Neural-network predictions for known or invented materials:

When Rb2WBr6 (Fm-3m, cubic) is calculated with ML-r2SCAN+U+rVV10, the estimated VBM–CBM gap is 1.3 eV.
When ScGaN2 (Pmn21) is calculated with ML-r2SCAN meta-GGA, the estimated VBM–CBM gap is 2.2 eV.
We ran ML-r2SCAN meta-GGA on Ti4MoAu2C (Cm, monoclinic) and found that its estimated VBM–CBM gap is 0.0 eV.
When Pu3MoW2O15 (Cm, monoclinic) is calculated with ML-r2SCANh, the estimated VBM–CBM gap is 2.4 eV.
We ran ML-r2SCAN meta-GGA on PaZn3Cu3SiIr2 (P63/mmc) and found that its estimated VBM–CBM gap is 0.0 eV.
When BaCuMgInSe4 (I-4, tetragonal) is calculated with ML-r2SCAN meta-GGA, the estimated VBM–CBM gap is 1.1 eV.
When boron antimonide (F-43m, cubic) is calculated with ML-r2SCAN+rVV10, the estimated VBM–CBM gap is 1.0 eV.
We ran ML-r2SCAN meta-GGA on CuCr4VS8 (Pmma, orthorhombic) and found that its estimated VBM–CBM gap is 0.1 eV.